Neural-network predictions.

Calculations on UCl3·7H2O (space group P-1) with ML-r2SCAN+rVV10 shifted to the HSE06 gap yield an Abbe number V_d of 39.2.
Calculations on Ni2(TeO3)F2 (space group Pnma) with ML-r2SCAN+U shifted to the HSE06 gap yield an Abbe number V_d of 32.8.
With ML-r2SCAN shifted to the HSE06 gap+SOC, we obtain for NaKPb2Br6 (space group R3) an Abbe number V_d of 8.9.
Calculations on Li6MoN4 (space group P4_2/nmc) with ML-r2SCAN shifted to the HSE06 gap yield an Abbe number V_d of 16.3.
With ML-r2SCAN shifted to the HSE06 gap, we obtain for MgPbTeO6 (space group P312) an Abbe number V_d of 17.4.
With ML-r2SCAN shifted to the HSE06 gap, we obtain for Ba3Ga2WO9 (space group P63) an Abbe number V_d of 32.0.
Calculations on Ca2YCu2FeO7 (space group Ima2) with ML-r2SCAN+U shifted to the HSE06 gap yield an Abbe number V_d of 9.0.
With ML-r2SCAN shifted to the HSE06 gap, we obtain for Ba7Zr(BO3)6 (space group R-3) an Abbe number V_d of 51.3.